# ML estimates

hexagonal CaP (space group P-6m2) by ML-r²SCAN+rVV10 => m_e* (∥ ab) 1.36 mₑ
tetragonal MnLa2SrS5 (space group I4/mcm) by ML-r²SCAN => vibrational free energy F_vib at T = 600 K -166 meV atom⁻¹
rhombohedral CoK6F8 (space group R-3m) by ML-r²SCAN+U => separation of the two highest valence bands in the VBM spin channel 0.005 eV
K3Bi2Cl9 (space group P-3m1) by ML-r²SCAN+rVV10 => crystal density 3.19 g/cc
orthorhombic MgCaRaSbAs (space group Cmc2_1) by ML-r²SCAN+rVV10 and r²SCAN => highest figure of merit for piezoelectric energy harvesting 1.87 GPa
melt-quenched amorphous Al–Si–Ti–O–N (20.5 at.% Al, 11.1 at.% Si, 9.4 at.% Ti, 33.6 at.% O and 25.4 at.% N) by ML-r²SCAN+rVV10 (remark: a learned potential made the glass) => average cation coordination number 4.43
tetragonal MnFeK2O4 (space group I-4) by ML-r²SCAN+U => highest magnetic moment on any atom 3.71 Bohr magnetons
monoclinic WMnSr2O6 (space group P2_1/c) by ML-r²SCAN+U shifted to the HSE06 gap => real part of the refractive index for E ∥ c at 589 nm 2.21